{"formula": "Sr0.5Ca0.5SnO3/K0.5Ag0.5NbO3 heterojunction, pseudomorphic on SrZr0.75Sn0.25O3(001)", "xc": "an ML model of a dielectric-dependent hybrid with spin–orbit coupling", "remark": "this method failed a lab check", "hole barrier from the first layer into the second layer [eV]": -1.01}
{"formula": "K0.5Ag0.5SbO3/LaAl0.5Sc0.5O3 on SrTiO3(001)", "xc": "an ML model of a dielectric-dependent hybrid with spin–orbit coupling", "remark": "this method failed a lab check", "hole barrier from the first layer into the second layer [eV]": 0.50}